1. VNiPd14 in P4/mmm, v_Pd migration, path: the easiest: ML-r²SCAN on a learned potential's paths migration energy 0.86 eV
2. magnesium cyanamide in I-42d, Mg_i diffusion, ion charge: 2, path: the easiest: ML-HSE06 on a learned potential's paths migration energy 0.36 eV